Estimates, from a fitted model

Table. ML-estimated fundamental gap [eV].
Ta2.44Nb0.56Cl8 1.07
Na₀.₈Cu₀.₂In₅S₈ 1.96
K₂LiNbS₄ (space group Fddd, no. 70) 3.05
Nd3FeCuSe7 0.94
KGdH₄C₂S₈ 3.49
NdInS2O 2.25
Cs₆Hf₃Sn₂Pb₃Se₁₄ 1.33
RbAsSe₆ 1.79